Machine-learning estimates, not calculations

CuSe2(001) deposited on CrO2(110) | surrogate r²SCAN+rVV10 | work of separation 1.13 J/m²
Al3Sc(111)/CeO2(110) (fluorite type) interface | surrogate r²SCAN+rVV10 (remark: this method failed a lab check: a work of adhesion's change between two substrates) | work of separation 2.12 J/m²
Rb2TeCl6(100) deposited on Se(10-10) | surrogate r²SCAN+rVV10 | work of separation 0.17 J/m²
HfIr3(111) deposited on SnO2(101) | surrogate r²SCAN+rVV10 (remark: this method failed a lab check: work of separation) | work of separation 3.01 J/m²
WC(11-20) deposited on CoSn(20-21) | surrogate r²SCAN+rVV10 | work of separation 3.44 J/m²
La(111)/Zr-ended SrZrO3(101) (orthorhombic perovskite type) interface | surrogate r²SCAN+rVV10 (remark: this method failed a lab check: a work of adhesion's change between two substrates) | work of separation 1.71 J/m²
Pt(001)/Hf-ended SrHfO3(101) (orthorhombic perovskite type) interface | surrogate r²SCAN+rVV10 (remark: this method failed a lab check: a work of adhesion's change between two substrates) | work of separation 1.75 J/m²
CuAl2(110) deposited on YCu5(10-10) | surrogate r²SCAN+rVV10 | work of separation 2.82 J/m²
P-3m1 MgI2(0001) on Pnma BiF3(101) | surrogate r²SCAN+rVV10 | work of separation 0.21 J/m²
cubic CdS(100) deposited on SrTiN2(001) | surrogate r²SCAN+rVV10 | work of separation 0.91 J/m²
R-3m B13C2(0001) on R-3m Y2C(0001) | surrogate r²SCAN+rVV10 | work of separation 3.74 J/m²
Cu2ZnSiS4(010) deposited on Cu3PSe4(010) | surrogate r²SCAN+rVV10 | work of separation 0.76 J/m²